ML-r2SCAN shifted to the HSE06 gap predicts that LiSrF₃ [No. 221] has an energy at which direct absorption first reaches 10 per micrometre of 10.05 eV. ML-r²SCAN predicts that SbCu₂O₂(AsO₄) [No. 62] has a vibrational free energy F_vib at T = 100 K of 64.0 meV atom⁻¹. ML-r²SCAN gives Mg₃Hf₂O₄ [No. 164] a D_calc of 7.53 g cm⁻³. ML-r2SCAN+rVV10 and r2SCAN predicts that zinc phosphorus triselenide [No. 148] has a hole Fröhlich coupling constant of 1.41. ML-r2SCAN shifted to the HSE06 gap gives CsSm(SeO₄)₂ [No. 147] (remark: 4f levels left out) an estimated energy difference ΔE (absorption onset minus band gap) of 0.515 eV. ML-r²SCAN gives Mg₂Pt₃Al₂ [No. 166] a density of electronic states at εF of 0.227 per eV per atom. ML-r²SCAN predicts that Y2IrCu [Fm-3m] has a logarithmic volume derivative of the magnetic moment of 3.06. ML-r2SCAN+rVV10 predicts that Rb₃Ce₃GeTe₈ [No. 166] has a spin polarisation P(EF) of 93 %. ML-r²SCAN predicts that ScTi₂Al₄Ge₄ [No. 71] has a smallest principal plasma frequency of 2.53 eV. ML-r2SCAN+rVV10 shifted to the HSE06 gap gives CrO2Cl2 [P21] an energy at which direct absorption first reaches 1 per micrometre of 3.37 eV. ML-r²SCAN predicts that YNi₅Pb₂ [No. 139] has an abs. cross section per particle volume (small sphere in water, 700–1350 nm) of 4.38 μm²/μm³. ML-r²SCAN gives Cs₃LiSm₂ZrO₈ [No. 170] a ZPVE of 47.1 meV atom⁻¹.